Machine-learning estimates, not calculations

formula	method	remark	interfacial work of separation [J/m2]
V3S(100) (I-42m) on V2B3(010) (Cmcm)	ML-r²SCAN+rVV10	-	4.6
P6/mmm LaCu2(0001) on P-3m1 HfS2(0001)	ML-r²SCAN+rVV10	this method failed a lab check: work of separation	1.6